Formula	Symmetry	System	Method	Surface formation energy [J m-2]
Ge2OS (210)	No. 26	-	ML-r²SCAN+D4	0.35
Ca12SnGe3O16 (10-1)	No. 4	-	ML-r²SCAN	0.66
KH (0001)	No. 194	-	ML-r²SCAN	0.19
SnSc2Te4 (0001)	No. 160	-	ML-r²SCAN+rVV10	0.15
KTiGe (101)	No. 62	-	ML-r²SCAN+rVV10	0.39
Ce4NpS10 (210)	No. 87	-	ML-r²SCAN+rVV10	0.74
ScRhTe	F-43m	(110) surface	ML-r²SCAN	1.15
Sr2Ni3 (010)	No. 64	-	ML-r²SCAN	0.51
Zr5InC2	Immm	(105) surface	ML-r²SCAN	1.85
Tl2NbSCl5	I4mm	(001) surface	ML-r²SCAN+rVV10	0.23
Ni48Si13Ge17	P3	(0001) surface	ML-r²SCAN	1.39
Ti16Sn3MoO40 (100)	No. 1	-	ML-r²SCAN	1.02
Ta2Fe4ZnSn (210)	No. 227	-	ML-r²SCAN	2.28
Li5Mg	Amm2	(104) surface	ML-r²SCAN+rVV10	0.58
Zr4NbIn3 (101)	No. 123	-	ML-r²SCAN	1.68
Sc4Si3GePd8 (010)	No. 42	-	ML-r²SCAN	1.51
LaMn2Ni9	P4/mmm	(101) surface	ML-r²SCAN	1.77
YNbO4 (105)	No. 18	-	ML-r²SCAN+U	1.14
Ba5In2Bi5 (131)	No. 12	-	ML-RPBE	0.24
Ca3Zn3N (111)	No. 227	-	ML-r²SCAN	0.78
Sn3Rh2Pb5S5	P213	(210) surface	ML-r²SCAN	0.54
Ba6Zn7SnTe7Se7 (11-20)	No. 146	-	ML-r²SCAN	0.42
Al5In7N14 (112)	No. 20	-	ML-r²SCAN	1.50
LaSiP3 (110)	No. 33	-	ML-r²SCAN	0.71